Predictions of a model fitted to DFT (not first-principles results)

## aluminum scandium silicon oxide glass (Sc/(Al+Sc+Si) = 0.3, Si/(Al+Sc+Si) = 0.28)
an ML model of a learned potential results
mass per unit volume: 3.0 g/cm³

## Ba$_5$Cu$_6$ (space group Cmmm)
ML-r2SCAN results
plasma frequency ω$_p$: 2.7 eV

## LaPS$_4$ (space group P2$_1$/c)
ML-r2SCAN+rVV10 results
m$_e$*: 1.5 m₀

## CaTiCr2F16 (space group Cm)
ML-r2SCAN+rVV10 and HSE06 results
static dielectric constant ε$_0$: 6.4

## Li$_5$MgMn$_7$N$_2$O$_{14}$ (space group P2/m)
ML-r2SCAN+U+rVV10 results
B$_0$: 128 GPa

## BiSeI (space group R3m)
ML-HSE06+D3 results
remark: without LO-TO splitting
top zone-centre optical mode: 182 cm⁻¹

## CaMg2Be3Se6 (space group P-1), (100) surface
an ML model of the study of adsorption in HSE06+D4 (starting from r2SCAN+rVV10's structures) results
sulfur adsorption energy E$_{ads}$ at the HSE06-D4 level: 0.3 eV

## Se7H14ClPO2 (space group P21/m)
ML-r2SCAN+rVV10 results
hole mass: 2.8 m₀